{"formula": "monoclinic Nb6Ru5Pt", "sg": "C2/m", "xc": "ML-r2SCAN meta-GGA", "bulk elastic modulus [GPa]": 248}
{"formula": "Pt2Rh2Ga3", "sg": "C2/m", "xc": "ML-r2SCAN meta-GGA", "enthalpy of formation [eV/atom]": -0.61}
{"formula": "glassy Si33.7Al4.6O36.4N25.3", "xc": "ML-r2SCAN+rVV10", "remark": "a learned potential made the glass", "energy of formation [eV/atom]": -2.10}
{"formula": "trigonal SrY2IrO6", "sg": "P3", "xc": "ML-HSE06 hybrid DFT", "ion-clamped dielectric constant": 4.46}
{"formula": "amorphous HfSiO4 with a crystalline PtTi metal gate", "xc": "ML-r2SCAN meta-GGA", "remark": "a learned potential made the glass; this method failed a lab check", "effective work function [eV]": 4.28}
{"formula": "hexagonal LaCu2B6(10-13) slab", "sg": "P6/mmm", "xc": "ML-DFT (PBEsol)", "work function Φ [eV]": 3.73}
{"formula": "TaS2/single-layer HfSe2 junction", "xc": "ML-r2SCAN+rVV10", "Wad (unrelaxed) [J/m^2]": 0.26}
{"formula": "tetragonal ordered Mg0.8Cd0.2S(210) slab", "sg": "I-4", "xc": "ML-r2SCAN meta-GGA", "IP [eV]": 6.62}
{"formula": "amorphous Si78Y22 oxynitride with 40% N", "xc": "ML-r2SCAN meta-GGA", "remark": "a learned potential made the glass", "predicted bandgap with tail states [eV]": 3.53}
{"formula": "W alloyed with Nb (T = 650 K)", "xc": "ML-r2SCAN meta-GGA", "grain boundary segregation free energy [eV]": -0.32}
{"formula": "glassy Zr29.4La4.8O65.9", "xc": "ML-r2SCAN+rVV10", "remark": "a learned potential made the glass", "ρ [g/cc]": 5.63}
{"formula": "hexagonal Ti", "sg": "P6/mmm", "case": "isolated Sr solute atom", "xc": "ML-r2SCAN meta-GGA", "enthalpy of solution from the pure element [eV]": 3.41}
{"formula": "glassy arsenic-antimony-tellurium-selenium (9 at.% As, 65 at.% Sb, 5 at.% Te and 21 at.% Se)", "xc": "ML-r2SCAN+rVV10", "remark": "a learned potential made the glass", "modulus of elasticity in tension [GPa]": 28.0}
{"formula": "ZrGe on GaN(000-1)", "xc": "ML-r2SCAN meta-GGA", "interfacial energy γ [J/m^2]": 0.89}
{"formula": "InGaAs (In content 68.75%)/InAlAs (In content 43.75%) heterojunction grown on GaAs(001)", "xc": "ML-HSE06 with spin–orbit coupling", "remark": "this method failed a lab check", "valence band offset Ev(In0.6875Ga0.3125As) − Ev(In0.4375Al0.5625As) [eV]": 0.39}
{"formula": "ZrTe2/single-layer SnSe junction", "xc": "ML-r2SCAN+rVV10 with HSE06 band edges", "remark": "this method failed a lab check", "n-type barrier height [eV]": 1.46}